Values estimated by a neural network for real and hypothetical materials

Crystal & Theory & Remark & Total dielectric constant (electronic + ionic) \\
\hline
amorphous Ge42Se31Te27 & ML-r2SCAN & a learned potential made the glass & 20.5 \\
amorphous Zr$_{0.42}$Hf$_{0.2}$H$_{0.38}$ (1.384 g/cc) & ML-r2SCAN & a learned potential made the glass & 14.9 \\